Estimated by a model fitted to DFT

Fm-3m PtSn2(111) on P63mc CdS(0001)B
functional: ML-estimated r²SCAN+rVV10
remark: this method failed a lab check: work of separation
interface separation energy: 0.82 J/m^2

D8m W5Si3(110)/tetragonal MoO2(100) junction
functional: ML-estimated r²SCAN+rVV10
interface separation energy: 2.35 J/m^2

tetragonal VNi3(001)/orthorhombic Ca2Si(001) junction
functional: ML-estimated r²SCAN+rVV10
remark: this method failed a lab check: work of separation
interface separation energy: 2.6 J/m^2

face-centered cubic Pd(100)/orthorhombic BiInO3(110) junction
functional: ML-estimated r²SCAN+rVV10
remark: this method failed a lab check: work of separation
interface separation energy: 1.11 J/m^2

face-centered cubic Pt(111)/cubic BaF2(111) junction
functional: ML-estimated r²SCAN+rVV10
remark: this method failed a lab check: work of separation
interface separation energy: 0.65 J/m^2

cubic CoSi(100)/tetragonal Mo3B2(100) junction
functional: ML-estimated r²SCAN+rVV10
interface separation energy: 4.31 J/m^2

hexagonal LaGa2(0001)/A15 Nb3Au(111) junction
functional: ML-estimated r²SCAN+rVV10
interface separation energy: 4.01 J/m^2

Ag(111) in contact with CuAl2-type Ta2Si(112)
functional: ML-estimated r²SCAN+rVV10
remark: this method has passed no lab check, and failed one on pairs that react
work of interfacial separation per unit area: 2.52 J/m^2

hexagonal Pt2Ge(10-10)/α-Co2Si(100) junction
functional: ML-estimated r²SCAN+rVV10
interface separation energy: 4.44 J/m^2

monoclinic Ni5Ge3(100)/cubic Sc3InN(110) junction
functional: ML-estimated r²SCAN+rVV10
interface separation energy: 3 J/m^2

cubic NbC(100)/hexagonal MnBi(10-10) junction
functional: ML-estimated r²SCAN+rVV10
interface separation energy: 0.71 J/m^2

trigonal CaMg2N2(10-11)/tetragonal MgSiAs2(110) junction
functional: ML-estimated r²SCAN+rVV10
interface separation energy: 0.7 J/m^2

C2221 Y3TaO7(100) on Pnma Sr3SiO(100)
functional: ML-estimated r²SCAN+rVV10
interface separation energy: 1.88 J/m^2

CaF2-type NiSi2(110)/cubic CuBr(110) junction
functional: ML-estimated r²SCAN+rVV10
remark: this method failed a lab check: work of separation
interface separation energy: 1.16 J/m^2

R-3c Ni3C(01-12) on I4/mmm Pt2Si(101)
functional: ML-estimated r²SCAN+rVV10
interface separation energy: 3.63 J/m^2

Pnnm PtGe2(110) on P-3m1 Ag2F(10-10)
functional: ML-estimated r²SCAN+rVV10
interface separation energy: 1.61 J/m^2

tetragonal BaTiO3(110)/rhombohedral AlF3(10-14) junction
functional: ML-estimated r²SCAN+rVV10
interface separation energy: 1.85 J/m^2

trigonal Ta2C(10-10)/hexagonal MoC(10-10) junction
functional: ML-estimated r²SCAN+rVV10
interface separation energy: 6.17 J/m^2

trigonal CaMg2N2(0001)/trigonal Hf2N2S(0001) junction
functional: ML-estimated r²SCAN+rVV10
interface separation energy: 2.02 J/m^2

Fddd TiSi2(111) on Pm-3m TmIn3(110)
functional: ML-estimated r²SCAN+rVV10
interface separation energy: 1.95 J/m^2

rock-salt NiO(100)/loellingite FeAs2(101) junction
functional: ML-estimated r²SCAN+rVV10
interface separation energy: 1.07 J/m^2

I4/mcm Zr2Si(001) on R-3m B13C2(0001)
functional: ML-estimated r²SCAN+rVV10
interface separation energy: 4.27 J/m^2

cubic VH2(111)/tetragonal Ta5Ge3(110) junction
functional: ML-estimated r²SCAN+rVV10
interface separation energy: 3.41 J/m^2

Li(110) in contact with ruthenium diboride-type RuB2(110)
functional: ML-estimated r²SCAN+rVV10
remark: this method has passed no lab check, and failed one on pairs that react
work of interfacial separation per unit area: 2.72 J/m^2

rhombohedral PtTe(0001)/cubic Ti2C(111) junction
functional: ML-estimated r²SCAN+rVV10
interface separation energy: 2.79 J/m^2

rhombohedral RbDyO2(0001)/hexagonal AlN(0001)A junction
functional: ML-estimated r²SCAN+rVV10
interface separation energy: 0.66 J/m^2

body-centered cubic Nb(111)/chalcopyrite CaGeN2(110) junction
functional: ML-estimated r²SCAN+rVV10
remark: this method failed a lab check: work of separation
interface separation energy: 3.14 J/m^2

orthorhombic RuB2(001)/olivine-type BeAl2O4(100) junction
functional: ML-estimated r²SCAN+rVV10
remark: this method failed a lab check: work of separation
interface separation energy: 3.11 J/m^2

I4/mcm Ta2Ni(110) on P63/mcm Y5Si3(0001)
functional: ML-estimated r²SCAN+rVV10
interface separation energy: 3.71 J/m^2

D8m W5Si3(100)/cubic MgTe2(100) junction
functional: ML-estimated r²SCAN+rVV10
remark: this method failed a lab check: work of separation
interface separation energy: 1.85 J/m^2

I41/amd MoB(001) on Pm-3m Rb3AuO(110)
functional: ML-estimated r²SCAN+rVV10
remark: this method failed a lab check: work of separation
interface separation energy: 0.55 J/m^2

SiO2(100) [I-42d]/cubic LiCl(100) junction
functional: ML-estimated r²SCAN+rVV10
interface separation energy: 0.93 J/m^2